Output of a DFT surrogate for known or invented materials (not first-principles results).

According to ML-DFT (r2SCAN), Hf5Ag (Cmmm) has a DOS at E$_F$ of 1.0 per eV per atom.
At the ML-DFT (r2SCAN) level, Ag2 Te1 Y3 (P4/mmm, No. 123) shows a minimum unscreened plasma energy over polarizations of 2.7 eV.
At the ML-r2SCAN+rVV10 with HSE06 band edges level, R-3c TeO3(0001) on Pnna BiNbO4(100) shows a band offset CBM(TeO$_3$) − CBM(BiNbO$_4$) of -2.1 eV.
According to ML-DFT (r2SCAN), La1 O2 (C2/c, No. 15) has a r2SCAN gap without SOC of 3.9 eV.